Wherever a method is named below, the value is a machine-learned estimate of what it would give, not a calculation or measurement. Some random noise has been added.

Density functional theory with ML-predicted DFT-HSE06 puts the binding energy (positive if they attract) (between neutral defects) for a vacancy of Mg next to Hf on Mg's site in MgO (Fm-3m) at 6.1 eV.
The Eb (neutral defects, positive if bound) obtained with ML-predicted DFT-HSE06 for a zirconium–titanium defect pair (Zr(Ti)–Tiᵢ) in rutile TiO₂ is 0.5 eV.
For a pair made of the copper interstitial and the carbon interstitial in cubic diindium trioxide, the complex binding energy (> 0 is attractive) for neutral pair from neutral constituents at the ML-predicted DFT-HSE06 level of theory is about 0.19 eV.
Our ML-predicted DFT-HSE06 estimate of the association energy (neutral pair from neutral constituents, isolated defects minus complex) for the vacancy–cadmium complex (V_Cu–Cd_Cu) in cuprite cuprous oxide is 2.6 eV.
Next is an iron atom occupying a zinc lattice site complexed with a molybdenum atom occupying a zinc lattice site in ZnSe, where ML-predicted DFT-HSE06 puts the binding energy of the complex for neutral pair from neutral constituents (energy cost of separating the pair) at about 1.31 eV.
The ML-predicted DFT-HSE06 prediction for the defect binding energy (pair and separate parts all uncharged, positive means bound) of one Fe atom adsorbed on the sheet next to one Bi atom in place of a host Mo atom in 1L MoS2 is 4.2 eV.
What does ML-predicted DFT-HSE06 give for the pair binding energy (neutral defects, positive = bound) of vanadium on Sn's site next to interstitial Sc in rutile SnO2 (P42/mnm)? 0.8 eV.
When a complex of one Si atom in place of a host Mo atom and Bi at a site normally held by Mo at nearest-neighbour separation in 1L MoTe2 is treated with ML-predicted DFT-HSE06, the association energy (energy released on pairing, with all species neutral) is 0.7 eV.
Going by ML-predicted DFT-HSE06, the binding energy for neutral pair from neutral constituents (positive if bound) for a defect pair of interstitial silver and a phosphorus vacancy in indium(III) phosphide (InP) should be about 1.9 eV.
Our ML-predicted DFT-HSE06 estimate of the binding energy (positive if they attract) (between neutral defects) for interstitial Li next to interstitial Ni in wurtzite ZnO (P63mc) is about 1.4 eV.
